ML-DFT-r2SCAN predicts that the (010) surface of RuAs2 [Immm] has a surface formation energy of 1.4 J m⁻².
ML-DFT-r2SCAN gives the (100) surface of CaB2H8 [C2] a surface formation energy of 0.1 J m⁻².